Estimates from a network trained on simulations for possibly hypothetical materials (not calculations).

When non-crystalline (Ta₂O₅)₀.₇₁(Al₂O₃)₀.₂₂(P₂O₅)₀.₀₇ is calculated with ML-r²SCAN (remark: a learned potential made the glass), the static dielectric constant ε_0 is 14.
We ran ML-r²SCAN on amorphous Sn85Mo9Al6 oxide (remark: a learned potential made the glass) and found that its static dielectric constant ε_0 is 15.